Machine-learning estimates, not calculations

{"formula": "cubic GeTe(100) on a cubic LiCl(100) substrate", "xc": "surrogate r2SCAN+rVV10", "work of separation [J/m²]": 0.24}
{"formula": "I4/m Nb5Se4(100) on P212121 ZnO2H2(101)", "xc": "surrogate r2SCAN+rVV10", "remark": "this method failed a lab check: work of separation", "work of separation [J/m²]": 0.87}